# Learned estimates of DFT results for materials that may not exist (not first-principles results)

When interstitial H in Al2S3 [Pna21] is calculated with ML-HSE06 hybrid DFT (remark: further charges may be stable), the charge-state transition level (+/0) referenced to the VBM is 2.25 eV.